In2GaBiSe6 (space group C2/c) | ML-r2SCAN+rVV10 | cohesive energy: 3.26 eV/atom
AuGa5Sb4 (space group I4/mmm) | ML-r2SCAN+rVV10 | cohesive energy: 2.96 eV/atom
Cd4GeSe5 (space group P21) | ML-r2SCAN+rVV10 | cohesive energy: 2.86 eV/atom
Cd4TeS3 (space group Pmm2) | ML-r2SCAN+rVV10 | cohesive energy: 2.80 eV/atom
Bi24ZrAs7S48 (space group P2_1/c) | ML-r2SCAN+rVV10 | cohesive energy: 3.34 eV/atom
IrPtSb3 (space group R-3) | ML-r²SCAN | cohesive energy: 4.46 eV/atom
BaBi3O4SeI (space group P4/nmm) | ML-r²SCAN | cohesive energy: 3.90 eV/atom
Ba3BiN4 (space group Immm) | ML-r²SCAN | cohesive energy: 4.04 eV/atom
ScFeSn3 (space group Cmmm) | ML-r²SCAN | cohesive energy: 3.78 eV/atom
RaCd3InBr3Cl4 (space group P422) | ML-r2SCAN+rVV10 | cohesive energy: 2.96 eV/atom
Au6TaAl3 (space group P2_1/m) | ML-r²SCAN | cohesive energy: 4.18 eV/atom
Au2HgP8 (space group P2_1/c) | ML-r2SCAN+rVV10 | cohesive energy: 3.34 eV/atom
Pb2Bi2O7 (space group Cc) | ML-r²SCAN | cohesive energy: 3.76 eV/atom
Hf12Mn2Te16Pd9 (space group Fd-3m) | ML-r²SCAN | cohesive energy: 4.84 eV/atom
Mg3B3NbSi2O14 (space group P321) | ML-r²SCAN | cohesive energy: 6.33 eV/atom
AgInF3 (space group R32) | ML-r²SCAN | cohesive energy: 3.50 eV/atom
Y5Pd (space group Cmmm) | ML-r²SCAN | cohesive energy: 4.33 eV/atom
BaTl2PbSe6 (space group P2_1/c) | ML-r²SCAN | cohesive energy: 3.09 eV/atom
Ce3CdGaS7 (space group P6_3) | ML-r²SCAN | cohesive energy: 4.82 eV/atom
Zn6Ga (space group P3m1) | ML-r²SCAN | cohesive energy: 1.67 eV/atom
SrMo3S4 (space group P-1) | ML-r2SCAN+rVV10 | cohesive energy: 5.26 eV/atom
NiAu7Sc2 (space group I4/mmm) | ML-r²SCAN | cohesive energy: 4.15 eV/atom
La14H20N2O (space group P-1) | ML-r2SCAN+rVV10 | cohesive energy: 4.07 eV/atom
YPd2Zn10 (space group Fmmm) | ML-r²SCAN | cohesive energy: 2.38 eV/atom